Estimates, from a fitted model

Columns: ML-estimated band gap energy [eV]; ML-estimated bulk modulus K [GPa]
Ag$_3$SBr$_{0.67}$I$_{0.33}$ is 1.03, 44.7
Al0.99Ba0.02Sb0.98Te0.01 is 1.60, 56
CClLaS$_2$ is 3.61, 40.1
CsAlBr$_3$ is 4.20, 11.6
Ge$_{0.88}$Sn$_{0.12}$Sb$_4$Te$_7$ is 0.38, 35.5
HoBa3BrO4 is 4.60, 65
Na$_3$WFO$_4$ is 5.07, 43.2
Sr$_{1.76}$Eu$_{0.24}$GeSe$_4$ is 2.04, 36.8
Sr$_{0.8}$Eu$_{1.2}$ZnP$_2$ is 1.01, 54
K6RbSn3I12Br7 is 1.71, 11.4
Li$_2$Be$_4$B$_4$O$_{11}$ is 8.02, 76
Er2Ge2SeO4 is 1.93, 86
Cs$_{1.96}$K$_{0.04}$Cd$_6$O$_7$ is 2.31, 75
CsNdC$_5$O$_{12}$ is 5.78, 31.3
Ni0.68Sc1.32Se3 is 0.53, 64
Ba$_{0.26}$Sr$_{0.74}$SnO$_3$ is 3.98, 167